Machine-learning estimates, not calculations

Formula  Symmetry  Case  Theory  Result
diamond cubic Si  Fd3̄m  Cᵢ-Siᵢ  ML-DFT-HSE06  binding energy (Cᵢ[0] + Siᵢ[0] → (Cᵢ-Siᵢ)[0], positive means attraction) 3.27 eV
monoclinic HfO2  P21/c  vacancy of O next to interstitial Li  estimated DFT-HSE06  binding energy (v_O[−] + Liᵢ[+] → (v_O-Liᵢ)[0], positive means attraction) 1.24 eV